Values estimated by a neural network for materials that may not exist (not first-principles results).

According to ML-r²SCAN+U+rVV10, YAlV8Cr4B2O32 (R3, #146) has an E_form of -2.49 eV/atom.
At the ML-DFT (r2SCAN) level, YNi2Zn (P-3m1) shows an E_form of -0.37 eV/atom.